Wherever a method is named below, the value is a machine-learned estimate of what it would give, not a calculation or measurement. Some random noise has been added.

Based on surrogate r²SCAN, the work of separation (relaxed separated slabs minus the joined interface, per unit area, with the impurity on its preferred side) for the Ni(111)/PtCoO2(01-12) interface after the addition of chlorine at 0.38 monolayer coverage (remark: not checked against measurements) is estimated at 0.3 J m⁻².
Within the surrogate r2SCAN+rVV10 approximation, the work of separation (relaxed, with the impurity staying on whichever surface gives the lower energy) for Sr-terminated SrHfO3(101) coated with Ta(110), with an amount of sulfur equivalent to 0.89 ML at the boundary (remark: this method failed a lab check: a work of adhesion's change between two substrates) takes the value 1.0 J m⁻².
If you need the work of separation (relaxed, with the impurity staying on whichever surface gives the lower energy) for the Na(110)/B-terminated MoB2(0001) junction incorporating magnesium at an areal density of 8.5 nm^-2 (remark: this method has passed no lab check, and failed one on pairs that react), surrogate r2SCAN+rVV10 gives 1.3 J m⁻².
With the surrogate r2SCAN+rVV10 functional, the interfacial work of separation for the Mg(0001)/W-terminated WC(0001) stack with fluorine at a dose of 3.0e14 cm^-2 between the layers (remark: this method has passed no lab check, and failed one on pairs that react) works out to 2.5 J m⁻².
With exchange and correlation described by surrogate r²SCAN, the interfacial work of separation for the Ir(111)/Ru-terminated RuSi(111) stack with a sheet density of 2.3e14 chlorine atoms per cm² between the layers (remark: not checked against measurements) is about 1.6 J m⁻².
The surrogate r²SCAN prediction for the relaxed adhesion energy (work per area to split the interface, minimized over which surface keeps the impurity) of the interface between W(110) and polar orthorhombic hafnia-type HfO2(110) containing a sheet density of 9.6e14 titanium atoms per cm² (remark: not checked against measurements) is about 2.31 J m⁻².
In surrogate r²SCAN, the impurity-modified work of separation associated with OsO2(110) covered first with 5.0 nitrogen atoms per square nanometre and then with TiN(001) (remark: not checked against measurements) is 1.5 J m⁻².
[surrogate r2SCAN+rVV10] The film-substrate work of separation (including relaxation, with the impurity remaining on the surface where it is more stable) for the TiN(001)/polar orthorhombic hafnia-type ZrO2(100) interface with chlorine impurities at 3.1e14 cm⁻² (remark: this method failed a lab check: a work of adhesion's change between two substrates) is 0.82 J m⁻².
Within surrogate r2SCAN+rVV10, the relaxed film-substrate work of separation for the Pb(001)/WSi2(110) boundary decorated with 9.2e14 boron atoms per square centimetre (remark: this method has passed no lab check, and failed one on pairs that react) comes to 1.1 J m⁻².
For reference, the surrogate r2SCAN+rVV10 relaxed work of separation (impurity left on the energetically preferred surface) for the Pd(111)-on-WC-terminated W2C(110) interface carrying zirconium at 0.88 monolayer coverage (remark: this method has passed no lab check, and failed one on pairs that react) is 5.1 J m⁻².
In the surrogate r2SCAN+rVV10 description of the Ta(110)/Ni2Si(100) interface after the addition of oxygen at a coverage of 0.50 ML (remark: this method has passed no lab check, and failed one on pairs that react), the interfacial work of separation (both surfaces relaxed, impurity retained by the one that binds it more strongly) is 1.8 J m⁻².
What does surrogate r²SCAN give for the work of adhesion (energy per area to part the interface into relaxed surfaces, leaving the impurity where the energy is lower) of the interface between Ag(001) and α-cristobalite-type SiO2(111) containing 1.3e15 atoms/cm² of sulfur (remark: not checked against measurements)? about 0.23 J m⁻².
Surrogate r2SCAN+rVV10 | a film of Au(111) on ReO3(110) with sulfur at an areal density of 5.1 nm^-2 at the interface (remark: this method has passed no lab check, and failed one on pairs that react) | impurity-modified work of separation | 0.2 J m⁻²
For an overlayer of Co(0001) on AlN(10-10) with 6.5e14 carbon atoms per square centimetre at the buried interface (remark: this method failed its lab check), the surrogate r2SCAN+rVV10 work of adhesion (energy per area to part the interface into relaxed surfaces, leaving the impurity where the energy is lower) is about 2.7 J m⁻².
The surrogate r²SCAN number for the work of separation after relaxation of the Mo(110)-on-BaO-terminated BaTiO3(001) interface carrying oxygen at 0.89 monolayer coverage (remark: not checked against measurements) is about 0.9 J m⁻².
For Ti(0001) on AlF3(10-10) with 6.7 atoms of hydrogen per square nanometre between them (remark: this method failed a lab check: a work of adhesion's change between two substrates), surrogate r2SCAN+rVV10 gives the relaxed interfacial work of separation as about 1.3 J m⁻².
